Estimates, from a fitted model

For each compound: ML-estimated highest zone-centre phonon frequency [cm⁻¹]; ML-estimated melting point [kelvin]; ML-estimated heat conductivity [W m⁻¹ K⁻¹]; ML-estimated volume per atom V₀ [Å³]; ML-estimated bulk modulus [gigapascals]
Bi0.1GaSb0.9 (F-43m, No. 216) is 231 870 9 28.8 57
K2CuBr4 is 248 660 1.0 31.6 15.1
ZrGa6In3BrN10 is 770 1800 7.0 13.66 144
NaKH8O7 is 3133 490 1.4 9.77 22.7
Se0.05Te0.95 is 158 660 1.3 33.5 20.1
Y0.95Sr0.05VO3 is 668 2400 4.9 11.30 178
TiB6 is 1186 2300 43 8.53 191
In2As2Br6 is 277 530 0.70 31.8 16.0
CaWF6 is 662 1100 2.6 17.62 35.2
LaSiAsO6 is 922 1700 5.1 12.18 149
Cu1.6Ni0.4O (Pn-3m, No. 224) is 603 1500 4.7 12.16 121
NaAs(SnO3)2 is 881 1300 2.5 13.27 88
Cd4SnSe6 is 227 1200 1.3 27.5 34.7
NaN is 1283 730 9 14.57 31.9
Ti0.3W0.7C is 744 3000 33 10.30 367
BaNb0.1Cr1.9O7 is 1005 980 1.6 15.32 36.7
NaAgN2 is 1389 730 3.4 15.35 34.5
BaLa4Si3N2O10 is 1038 2000 2.0 14.65 109
CaIr0.8Pt0.2O3 is 686 1700 3.7 11.51 167
ordered Na0.5Cs1.5RuO3 is 729 1200 1.3 18.83 44.4
K12TmCd3P7 is 327 1000 1.1 32.7 22.2
Ba3ZnTa2Se9 is 270 1500 0.53 27.3 46.4
SmZnCo is 221 1100 7.2 18.77 74
ZnSe0.24S0.76 is 321 1800 7.9 20.4 74
Ba0.08Sr0.92Se is 161 2100 4.4 30.8 46.1
Fe0.1Hg0.9S is 331 920 0.69 23.6 51
Pm-3n V0.6Nb2.4Sn is 248 1900 3.9 17.89 164
TbFePO is 543 1900 4.4 14.93 117
As0.62Sb1.38O3 is 784 800 1.6 16.44 24.0
Te2SeO7 is 905 810 1.8 14.86 38.3
SnRh2P is 382 1500 12 15.46 162
Rb2ZnGeO4 is 799 1400 2.0 16.82 59